Machine-learning estimates, not calculations

Within ML-predicted r²SCAN+rVV10, the Ni2Si(001)/CaSb2O6(10-11) interface (remark: this method failed a lab check: work of separation) is found to have a work of separation of 2.4 J/m². Mg(0001) on V-ended V3Si(111) (A15 structure) was studied in ML-predicted r²SCAN+rVV10 (remark: this method has passed no lab check, and failed one on pairs that react), where its work of separation equals 2.3 J/m². the LuPd(111)/Zr5Al3C(0001) interface was studied in ML-predicted r²SCAN+rVV10, where its work of separation equals 3.82 J/m². Within ML-predicted r²SCAN+rVV10, the Pd4S(001)/Bi2SiO5(110) interface (remark: this method failed a lab check: work of separation) is found to have a work of separation of 1.3 J/m². Within ML-predicted r²SCAN+rVV10, Ce(001) on Si3N4(10−10) (β-silicon nitride structure) (remark: this method failed its lab check) is found to have a work of separation of 2.56 J/m². Within ML-predicted r²SCAN+rVV10, the InVO4(011)/BaMoO4(001) interface is found to have a work of separation of 0.99 J/m². Pm-3m HoRh(110) on P6/mmm ScB2(0001) was studied in ML-predicted r²SCAN+rVV10, where its work of separation equals 4.35 J/m². Within ML-predicted r²SCAN+rVV10, the cubic ZnS(110)/CaTiO3(001) interface is found to have a work of separation of 1.04 J/m². Cmcm CaTi2O4(010) on Fd-3m LaNi2(111) was studied in ML-predicted r²SCAN+rVV10, where its work of separation equals 2.02 J/m². Within ML-predicted r²SCAN+rVV10, the KF(100)/KNbO3(100) interface is found to have a work of separation of 0.3 J/m². Within ML-predicted r²SCAN+rVV10, the HfMo2(100)/KMgF3(100) interface (remark: this method failed a lab check: work of separation) is found to have a work of separation of 1.09 J/m². Within ML-predicted r²SCAN+rVV10, the Pd(111)/BaMg2Bi2(10-11) interface (remark: this method failed a lab check: work of separation) is found to have a work of separation of 1.97 J/m². Within ML-predicted r²SCAN+rVV10, the Pt3Te4(0001)/V3Si(100) interface is found to have a work of separation of 2.19 J/m². Within ML-predicted r²SCAN+rVV10, the SrPd2(100)/perovskite CaSnO3(010) interface (remark: this method failed a lab check: work of separation) is found to have a work of separation of 2 J/m². I-42m V3S(100) on P63mc BeO(11-20) was studied in ML-predicted r²SCAN+rVV10 (remark: this method failed a lab check: work of separation), where its work of separation equals 1.38 J/m². P63mc CdS(0001)B on R3m InSe(0001) was studied in ML-predicted r²SCAN+rVV10, where its work of separation equals 0.38 J/m².